TiGe2 (Cmcm), interstitial Ge (Ge_i) diffusion, path: the easiest
functional: ML-r²SCAN on a learned potential's paths
barrier height for migration: 0.34 eV

Cu2RuO3 (P21/m), O migration by the vacancy mechanism, path: the easiest
functional: ML-r²SCAN on a learned potential's paths
barrier height for migration: 1.37 eV

Na2Cu(SbO3)4 (P21/c), interstitial Na (Na_i) diffusion, ion charge: 1, path: the easiest
functional: ML-r²SCAN on a learned potential's paths
barrier height for migration: 0.61 eV

Ag2MgSiS4 (I-42m), Ag migration by the interstitial mechanism, charge: 1, path: the easiest
functional: ML-r²SCAN+rVV10 on a learned potential's paths
barrier height for migration: 0.10 eV